Estimates for ideal, clean interfaces

Crystal	Functional	Remark	Work of separation [J/m²]
hexagonal YGa2 (0001)/hexagonal Nb3Se4 (11-20) interface	ML-estimated r2SCAN+rVV10	-	1.78
orthorhombic Ag2GeS3 (100)/cubic GaAs (110) interface	ML-estimated r2SCAN+rVV10	-	0.35
rock-salt ThSe (100)/tetragonal Hf2Si (001) interface	ML-estimated r2SCAN+rVV10	-	2.18
cubic LaMg (100)/cubic ZnGa2O4 (100) interface	ML-estimated r2SCAN+rVV10	this method failed a lab check: work of separation	4.09